{"compound": "cubic CuTiMo4", "space_group": "F-43m, cubic", "method": "ML-DFT (r2SCAN)", "wavelength (dip in reflectance) [nm]": 448}
{"compound": "orthorhombic BaAuY", "space_group": "Pnma, orthorhombic", "method": "ML-DFT (r2SCAN)", "wavelength (dip in reflectance) [nm]": 487}
{"compound": "orthorhombic Li2U4Ag7Te2Se5", "space_group": "Pmm2, orthorhombic", "method": "ML-r2SCAN+rVV10", "wavelength (dip in reflectance) [nm]": 565}
{"compound": "SnSc2", "space_group": "Pa-3", "method": "ML-r2SCAN+rVV10", "wavelength (dip in reflectance) [nm]": 452}
{"compound": "rhombohedral Mg4ZrNb3N8", "space_group": "R-3m, rhombohedral", "method": "ML-DFT (r2SCAN)", "wavelength (dip in reflectance) [nm]": 687}
{"compound": "trigonal CaAcY5Bi6", "space_group": "P-3m1, trigonal", "method": "ML-r2SCAN+rVV10", "wavelength (dip in reflectance) [nm]": 543}
{"compound": "rhombohedral YAu6Bi3", "space_group": "R3, rhombohedral", "method": "ML-DFT (r2SCAN)", "wavelength (dip in reflectance) [nm]": 540}
{"compound": "hexagonal Ta12Ti18Sn10Se5", "space_group": "P-62m, hexagonal", "method": "ML-DFT (r2SCAN)", "wavelength (dip in reflectance) [nm]": 450}
{"compound": "Li5LaMg16Co2", "space_group": "Amm2", "method": "ML-DFT (r2SCAN)", "wavelength (dip in reflectance) [nm]": 535}
{"compound": "monoclinic Y6As2Te3Se", "space_group": "C2/m, monoclinic", "method": "ML-r2SCAN+rVV10", "wavelength (dip in reflectance) [nm]": 556}
{"compound": "hexagonal ScPt2Be", "space_group": "P6222, hexagonal", "method": "ML-DFT (r2SCAN)", "wavelength (dip in reflectance) [nm]": 466}
{"compound": "rhombohedral Ba2PdLaAl6", "space_group": "R-3m, rhombohedral", "method": "ML-DFT (r2SCAN)", "wavelength (dip in reflectance) [nm]": 575}
{"compound": "orthorhombic Hf3Zn3Ge2", "space_group": "Cmcm, orthorhombic", "method": "ML-DFT (r2SCAN)", "wavelength (dip in reflectance) [nm]": 481}
{"compound": "Ce4SbTe2Se", "space_group": "P2/m", "method": "ML-r2SCAN+rVV10", "wavelength (dip in reflectance) [nm]": 584}
{"compound": "tetragonal Rh3InGa2", "space_group": "P4/mmm, tetragonal", "method": "ML-DFT (r2SCAN)", "wavelength (dip in reflectance) [nm]": 575}
{"compound": "tetragonal Mn4Ni2GeSn", "space_group": "P-4m2, tetragonal", "method": "ML-DFT (r2SCAN)", "wavelength (dip in reflectance) [nm]": 492}